Calculated results with some random noise added

approximate HSE06 run on zinc-blende CdTe, P on Te's site (remark: the host may rearrange around P_Te(+1)) finished: transition level above valence band (+1/-1) = 0.58 eV
approximate HSE06 run on w-AlN, complex of a Hf atom occupying an Al site and Ti at an Al site finished: binding energy (attraction positive) for Hf_Al(0) + Ti_Al(0) → Hf_Al–Ti_Al(0) = 0.93 eV